Estimated by a model fitted to DFT

[ML-predicted r2SCAN+rVV10] P6/mmm YB2(11-20) on Fm-3m Ca(110): ideal work of separation = 2.18 J/m^2
[ML-predicted r2SCAN+rVV10] ZrB2 (0001) [P6/mmm] with a Pt3Te4 (0001) [R-3m] overlayer: ideal work of separation = 2.47 J/m^2
[ML-predicted r2SCAN+rVV10] VRh3 (110) [Pm-3m] with a MnBi (10-10) [P63/mmc] overlayer: ideal work of separation = 3.08 J/m^2
[ML-predicted r2SCAN+rVV10] Ti9Se2 (010) [Pbam] with a Th (100) [Fm-3m] overlayer: ideal work of separation = 2.54 J/m^2
[ML-predicted r2SCAN+rVV10] MgS (100) [Fm-3m] with a Mo3Ge (100) [Pm-3n] overlayer (remark: this method failed a lab check: work of separation): ideal work of separation = 1.15 J/m^2
[ML-predicted r2SCAN+rVV10] CuGaTe2 (110) [I-42d] with a LaMg3 (110) [Fm-3m] overlayer (remark: this method failed a lab check: work of separation): ideal work of separation = 1.39 J/m^2
[ML-predicted r2SCAN+rVV10] Cu (110) [Fm-3m] with a Pt2Si (112) [I4/mmm] overlayer: ideal work of separation = 2.93 J/m^2
[ML-predicted r2SCAN+rVV10] Ir(001) on Sn-ended Zr2SnC(0001) (211 MAX structure) (remark: this method has passed no lab check, and failed one on pairs that react): ideal work of separation = 4.34 J/m^2
[ML-predicted r2SCAN+rVV10] BaSnO3 (110) [Pm-3m] with a Cr5B3 (001) [I4/mcm] overlayer (remark: this method failed a lab check: work of separation): ideal work of separation = 3.44 J/m^2
[ML-predicted r2SCAN+rVV10] Sc2Se3 (001) [Fddd] with an YSi2 (001) [I41/amd] overlayer (remark: this method failed a lab check: work of separation): ideal work of separation = 0.77 J/m^2
[ML-predicted r2SCAN+rVV10] P63mc MoN(11-20) on Pnnm OsP2(001) (remark: this method failed a lab check: work of separation): ideal work of separation = 3.68 J/m^2
[ML-predicted r2SCAN+rVV10] BaO-terminated cubic perovskite-type BaTiO3 (001) with a Pd (111) overlayer (remark: this method failed a lab check: a work of adhesion's change between two substrates): ideal work of separation = 0.89 J/m^2
[ML-predicted r2SCAN+rVV10] I4/mmm VNi3(112) on P4/nmm InBi(102): ideal work of separation = 2.32 J/m^2
[ML-predicted r2SCAN+rVV10] Cu2O (110) [Pn-3m] with a Zn2SnO4 (100) [Imma] [spinel (110)] overlayer: ideal work of separation = 1.78 J/m^2
[ML-predicted r2SCAN+rVV10] Cu (100) [Fm-3m] with a Hf2Ge (211) [I4/mcm] overlayer: ideal work of separation = 3.38 J/m^2
[ML-predicted r2SCAN+rVV10] ScTaO4 (010) [P2/c] with a ThNi2 (0001) [P6/mmm] overlayer (remark: this method failed a lab check: work of separation): ideal work of separation = 1.24 J/m^2
[ML-predicted r2SCAN+rVV10] ZrO2 (11-1) [P21/c] with a Sr (10-10) [P63/mmc] overlayer (remark: this method failed a lab check: work of separation): ideal work of separation = 1.11 J/m^2
[ML-predicted r2SCAN+rVV10] P63mc MoN(11-20) on Pnnm FeSe2(001) (remark: this method failed a lab check: work of separation): ideal work of separation = 2.88 J/m^2
[ML-predicted r2SCAN+rVV10] PrH2 (111) [Fm-3m] with an YbSi2 (11-21) [P6/mmm] overlayer: ideal work of separation = 1.6 J/m^2
[ML-predicted r2SCAN+rVV10] CsF (100) [Fm-3m] with a PaIr3 (111) [Pm-3m] overlayer (remark: this method failed a lab check: work of separation): ideal work of separation = 1.02 J/m^2
[ML-predicted r2SCAN+rVV10] Ti3AlC (100) [Pm-3m] with a NbN (100) [Fm-3m] overlayer: ideal work of separation = 2.95 J/m^2
[ML-predicted r2SCAN+rVV10] tungsten carbide-type MoC (10−11) with a Ca (001) overlayer (remark: this method has passed no lab check, and failed one on pairs that react): ideal work of separation = 2.4 J/m^2
[ML-predicted r2SCAN+rVV10] P4/mmm MnPt(101) on Pm-3m PrMg(110): ideal work of separation = 2.74 J/m^2
[ML-predicted r2SCAN+rVV10] P6/mmm YB2(11-20) on Fm-3m Au(111): ideal work of separation = 2.94 J/m^2
[ML-predicted r2SCAN+rVV10] Pm-3m SrMg(100) on P63/mmc Ti(10-11): ideal work of separation = 2.13 J/m^2
[ML-predicted r2SCAN+rVV10] CdGeAs2 (100) [I-42d] with a Sb2S3 (100) [Pnma] overlayer: ideal work of separation = 0.47 J/m^2
[ML-predicted r2SCAN+rVV10] MoN (10-10) [P63mc] with an Ac (111) [Fm-3m] overlayer: ideal work of separation = 2.65 J/m^2
[ML-predicted r2SCAN+rVV10] LaCuOSe (101) [P4/nmm] with a CuGaS2 (110) [I-42d] overlayer: ideal work of separation = 0.61 J/m^2
[ML-predicted r2SCAN+rVV10] Ge4As2Te7 (0001) [R-3m] with a CdSe (0001)A [P63mc] overlayer: ideal work of separation = 0.25 J/m^2
[ML-predicted r2SCAN+rVV10] I-42d CuPN2(110) on Pnma YCuS2(100): ideal work of separation = 1.22 J/m^2
[ML-predicted r2SCAN+rVV10] KAgO (110) [I4/mmm] with an AlN (11-20) [P63mc] overlayer: ideal work of separation = 1.19 J/m^2
[ML-predicted r2SCAN+rVV10] I4/mmm MoSi2(001) on R-3m RbYS2(11-20) (remark: this method failed a lab check: work of separation): ideal work of separation = 0.95 J/m^2